Zr3VFeTe2 (P-1) | ML-r²SCAN+rVV10 | bare plasma frequency ωpl 1.64 eV